Rough figures, taken from calculations and perturbed at random.

For an Y–vacancy defect pair (Y_Hf–Va_O) in zircon-type hafnium silicate, we find the approximate HSE charge-state transition level (−/2−) referenced to the VBM to be 6.70 eV.
For a Sc–N defect pair (Sc_Al–N_i) in aluminum nitride, the charge-state transition level (+/0) referenced to the VBM expected from approximate HSE is about 1.7 eV.
The entry for a vacancy–vacancy defect pair (Va_Ca–Va_F) in α-calcium fluoride records the approximate HSE charge-state transition level (0/−) referenced to the VBM as 1.37 eV.
For reference, the approximate r²SCAN charge-state transition level (0/2−) referenced to the VBM for Sc on Hf's site next to Y on Hf's site in HfO2 (Pca21) (remark: the host may rearrange around Sc_Hf–Y_Hf(0)) is about 0.44 eV.
For Mg on Zn's site next to a vacancy of Ga in InGaZnO4 (P2/m, an ordered alloy) (remark: the host may rearrange around Mg_Zn–v_Ga(0)), the charge-state transition level (0/3−) referenced to the VBM at the approximate r²SCAN level of theory is 0.63 eV.
The short answer is that the approximate PBE0 charge-state transition level (+/0) referenced to the VBM for a Ti–Zr defect pair (Ti_Hf–Zr_Hf) in monoclinic hafnium oxide (P2_1/c, monoclinic) is about 0.24 eV.
In the approximate r²SCAN description of an Al–N defect pair (Al_Zn–N_O) in monoclinic IGZO (P2/m, monoclinic, ordered alloy structure) (remark: Al_Zn–N_O(+5) has rearranged away from the named sites; Al_Zn–N_O(+5) may not be converged; the host may rearrange around Al_Zn–N_O(+5)), the charge-state transition level (5+/+) referenced to the VBM is -0.69 eV.
The predicted charge-state transition level (+/0) referenced to the VBM for a Mg–N defect pair (Mg_Hf–N_O) in m-hafnium oxide, using approximate PBE0, is 2.53 eV.
